Task: estimate the ML-r2SCAN+rVV10 result for YAuTe4 (P2/m).
Answer: hydrostatic bulk modulus 25 GPa